Formula	Symmetry	Theory	Absorption cross section per unit volume of a small sphere in water from 700 to 1350 nm [μm²/μm³]
Mg$_{3}$AgP$_{8}$Pd$_{28}$	P-3	ML-r2SCAN meta-GGA	5.2